Values estimated by a neural network for known or invented materials (not first-principles results)

## SrPd2 (space group P6_3/mmc)
ML-r2SCAN, from the Fermi surface results
mean plasma energy ħω_p: 2.33 eV

## OsSi2P4 (space group P1)
an ML model of an optimally tuned hybrid with spin-orbit coupling results
estimated energy gap: 1.36 eV

## 1L-Bi2Se3 supported on Ti (0001)
ML-r2SCAN+rVV10 with HSE06 band edges results
remark: this method failed a lab check
Schottky barrier Φ_n: -0.41 eV

## TaMoN (001)/BaSnO3 (100) interface
ML-r2SCAN+rVV10 results
remark: this method failed a lab check
interface separation energy: 2.48 J m-2

## Ca5Sn2Sb (301) (space group I4/mcm), from the bulk band edges
ML-hybrid DFT (HSE06) results
ionization potential: 3.08 eV

## CsTlZnF6 (space group Imma)
ML-DFT (r2SCAN) results
average electron effective mass: 0.70 m_0

## Cs21Na3H48Ir8 (space group Fm-3m)
ML-DFT (r2SCAN) results
average electron effective mass: 1.02 m_0

## Pt4B2P (100) (space group Pnma)
an ML model of the study of adsorption in HSE06 (starting from r2SCAN's structures) results
E_ad of Cl using HSE06: -0.96 eV

## Ir13Te3 (space group Fd-3m)
ML-DFT (r2SCAN) results
ρ(300 K): 49 uOhm cm

## Na6CaTe4 (space group P42/nmc)
ML-hybrid DFT (HSE06) results
estimated energy gap: 2.96 eV

## Ba2Fe2Zr4O13 (space group C2/m)
ML-hybrid DFT (HSE06) results
optical dielectric constant: 4.08

## InSI7 (space group Pc), (102) surface
ML-DFT (r2SCAN) results
γ_surf: 0.06 J m-2

## K2Sc2SnS6 (space group C2/m), Sc vacancy
ML-hybrid DFT (HSE06) results
remark: further charges may be stable
(0/-) level relative to the valence band maximum: 1.12 eV

## Co–Ta–P metallic glass (69 at.% Co, 8 at.% Ta and 23 at.% P)
ML-DFT (r2SCAN) results
remark: a learned potential made the glass
energy of formation: -0.20 eV per atom

## Zn2Ni3O8 (space group C2/m), Ir on Ni's site
an ML model of the study of a defect (r2SCAN, against HSE06's band edges) results
remark: further charges may be stable
ΔE_f of the defect at midgap under optimal growth conditions for its formation: 0.15 eV

## Ir3Pt2P2 (111) (space group Cmcm)
ML-RPBE results
ΔE_S (RPBE): -1.28 eV